Values estimated by a neural network for known or invented materials.

Calculations on amorphous Si63Sc27Ti10 oxynitride with 29% N with an ML model of a learned potential yield a ρ of 2.97 g/cm^3.
Calculations on the (101) surface of Rh2CuAl4 [P4/mmm] with an ML model of the study of adsorption in HSE06+D4 (starting from r²SCAN's structures) yield an energy of adsorption of CO from the D4-corrected HSE06 hybrid functional of -1.42 eV.
Calculations on Ti4NiMo12C2N16 [P2_1/c] with ML-r²SCAN, quasi-harmonic to first order yield an average linear CTE at room temperature (r2SCAN) of 6.1 ppm/°C.
With ML-DFT (r2SCAN), we obtain for LaCeBr2O6 [Pbcm] an ion-clamped dielectric constant of 4.15.
With ML-HSE06 with spin–orbit coupling, we obtain for InP0.0625Sb0.9375/MgTe on In0.625Ga0.375Sb(001) (remark: this method failed a lab check) a VBO (first layer relative to the second layer) of 1.52 eV.
Calculations on antisite bromine on the potassium sublattice in K5(O2)Br3 [P4/mbm] with ML-r²SCAN with HSE06 band edges (remark: further charges may be stable) yield an acceptor ionization energy (0/−1) of 1.50 eV.
Calculations on Ba3Th2Si6H4Se17 [C2/c] with ML-DFT (r2SCAN) yield an estimated band-gap energy of 2.41 eV.
Calculations on an In0.625Ga0.375As0.875Sb0.125/In0.75Ga0.25As heterostructure, (001) orientation, at the in-plane lattice constant of In0.25Al0.75As with ML-HSE06 with spin–orbit coupling (remark: this method failed a lab check) yield a CBO (second layer relative to the first layer) of -0.07 eV.
Calculations on Tl2TeO3 [P-1] with ML-DFT (r2SCAN) yield a static dielectric constant of 19.0.
With an ML model of the study of a defect (r²SCAN, against HSE06's band edges), we obtain for the chlorine interstitial in Al4SnO7 [Pmn2_1] (remark: further charges may be stable) a defect formation energy (DFE) with E_F at the center of the band gap, under defect-favoring growth conditions of 2.43 eV.
Calculations on La36In2Ni15Pd [Immm] with ML-DFT (r2SCAN) yield a plasma energy ħω_p of 1.62 eV.
Calculations on a nitrogen-on-sulfur substitution in RbAg3S2 [C2/m] with ML-r²SCAN with HSE06 band edges (remark: further charges may be stable) yield an acceptor ionization energy (0/−1) of 0.96 eV.
With ML-DFT (r2SCAN), we obtain for the (010) surface of MnGeSi2As4 [Pc] an E_vac − E_VBM of 5.07 eV.
With ML-DFT (r2SCAN), we obtain for the (310) surface of V3Fe5B2 [P4/mbm] an electron work function of 4.38 eV.
With ML-r²SCAN with HSE06's shift, we obtain for amorphous Si96Zr4 oxynitride with 77% N (remark: a learned potential made the glass; this method failed a lab check) an estimated Tauc gap of 3.86 eV.
Calculations on a WIr3 contact to GaN(000-1) with ML-DFT (r2SCAN) yield an interface energy of 1.97 J/m².
With ML-DFT (r2SCAN), we obtain for LaAgGaTaO6 [P2_1] (at 300 K) a κ_L (isotopically pure) of 2.76 W m⁻¹ K⁻¹.
With ML-DFT (r2SCAN), we obtain for BaLa3As23 [P-1] an effective mass (holes) of 1.58 m₀.
With ML-r²SCAN+rVV10 with HSE06 band edges, we obtain for interstitial calcium in RbCaCl3 [Pnma] (in the growth that favours it most) (remark: further charges may be stable) a formation energy for E_F in the middle of the band gap of -1.17 eV.
With ML-hybrid DFT (HSE06), we obtain for La3AsO7 [C2221] an ion-clamped dielectric constant of 4.00.
Calculations on amorphous Ge38As29Te33 with an ML model of a learned potential yield a ρ of 5.16 g/cm^3.
Calculations on InRaF4 [Pnma] with ML-DFT (r2SCAN) yield an ε_∞ (r2SCAN) of 2.73.
Calculations on a fluorite CaF2(110)/cubic SrSe(100) heterostructure, lattice match 2 with ML-r²SCAN+rVV10 with HSE06 band edges yield a VBO (film relative to the substrate) of -5.11 eV.
Calculations on the (101) surface of LaPtSn [Pnma] with ML-RPBE yield a RPBE ΔE_ads(*H) of -0.29 eV.
Calculations on NaLaAlNbO6 [F-43m] with ML-DFT (r2SCAN) yield an ε_∞ (r2SCAN) of 4.52.
Calculations on Sr(001) on YVO4(110) (zircon structure) with ML-r²SCAN+rVV10 with HSE06 band edges yield an electron Schottky barrier of 0.18 eV.
With ML-r²SCAN+rVV10, we obtain for hexagonal TaS2(0001) on a cubic BAs(110) substrate (remark: this method failed a lab check) a work of separation (WoS) of 0.40 J/m².
With ML-r²SCAN with HSE06's shift, we obtain for glassy Si32.8Sr8.2O29.5N29.5 (remark: a learned potential made the glass; this method failed a lab check) an estimated Tauc gap of 4.96 eV.
With ML-r²SCAN+rVV10, we obtain for Ga2Te3 [Cm] an electron effective mass of 0.33 m₀.
With ML-r²SCAN with hybrid band edges, we obtain for 4H-SiC covered by Sr0.6Ga0.4O1.2 (remark: a learned potential made the glass; this method failed a lab check) a conduction band offset (insulator minus the semiconductor) of -0.32 eV.
Calculations on L12 CuAu3(100) on a rock-salt NiO(100) substrate with ML-r²SCAN+rVV10 (remark: this method failed a lab check) yield a work of separation (WoS) of 1.57 J/m².
Calculations on a ScPt contact to β-Ga2O3(100) with ML-DFT (r2SCAN) yield an interface energy of -3.23 J/m².